Rough figures, taken from calculations and perturbed at random

According to approximate HSE, Mg on Ti's site in tetragonal SrTiO3 (space group I4/mcm) (remark: sensitive to the host's soft mode; the perfect host can distort, which the reference lacks; the host may rearrange around Mg_Ti(0)) has a trap level Et − Ev (2−/0) of 0.55 eV. At the approximate HSE level, Be on B's site next to a vacancy of N in BN (space group F-43m) shows a trap level Et − Ev (0/1+) of 1.25 eV. According to approximate HSE, the Li_Al–Li_Al pair in wurtzite aluminum nitride (remark: Li_Al–Li_Al can rearrange into a lower defect) has a trap level Et − Ev (3−/2−) of 2.01 eV. According to approximate HSE, interstitial H next to interstitial O in HfZrO4 (space group Pc) (an ordered alloy) has a trap level Et − Ev (3−/1−) of 4.3 eV. At the approximate HSE level, O on F's site next to a vacancy of F in CaF2 (space group Fm-3m) (remark: the host may rearrange around O_F–v_F(+2)) shows a trap level Et − Ev (1+/2+) of 1.43 eV. According to approximate HSE, the Sn_Zn–Ag_Zn pair in wurtzite zinc(II) oxide has a trap level Et − Ev (1+/2+) of 0.24 eV. At the approximate HSE level, Oᵢ in monoclinic hafnia shows a trap level Et − Ev (2−/0) of 2.36 eV. According to approximate HSE, the B_C–Al_Si pair in 4H-silicon carbide (space group P6₃mc) has a trap level Et − Ev (2−/1−) of 1.98 eV. According to approximate HSE, the Siᵢ–In_Si pair in silicon-I has a trap level Et − Ev (0/1+) of 1.88 eV. According to approximate HSE, the Ca_Ga–B_Ga pair in wurtzite gallium(III) nitride has a trap level Et − Ev (1−/0) of 1.32 eV. According to approximate HSE, the O_Se–N_Se pair in 2H-tungsten diselenide (remark: N_Se–O_Se(+1) has its parts in two layers; at or just beyond a band edge in HSE06) has a trap level Et − Ev (0/1+) of 0.38 eV. According to approximate HSE, the V_N–P_Si pair in β-silicon nitride (remark: P_Si–v_N can rearrange into a lower defect) has a trap level Et − Ev (3−/0) of 4.69 eV. At the approximate HSE level, the Cl_Se–Cl_Se pair in sphalerite zinc(II) selenide (remark: the host may rearrange around Cl_Se–Cl_Se(0)) shows a trap level Et − Ev (0/2+) of 1.75 eV. According to approximate HSE, the Mg_Ti–Al_Ti pair in rutile titania (remark: sensitive to the host's soft mode) has a trap level Et − Ev (3−/0) of 0.58 eV. According to approximate HSE, C on O's site next to N on O's site in monoclinic ZrO2 (space group P21/c) (remark: a level of C_O–N_O may be missing) has a trap level Et − Ev (3+/5+) of 2 eV. At the approximate HSE level, the V_Al–N_O pair in α-aluminum oxide (space group R-3c) (remark: N_O–v_Al(+2) can rearrange into a lower defect; N_O–v_Al(+1) can rearrange into a lower defect; N_O–v_Al can rearrange into a lower defect) shows a trap level Et − Ev (1+/2+) of 2.1 eV. At the approximate HSE level, the Ge_La–Ge_La pair in hexagonal lanthana (space group P-3m1) (remark: the host may rearrange around Ge_La–Ge_La(+3)) shows a trap level Et − Ev (2+/3+) of 0.33 eV.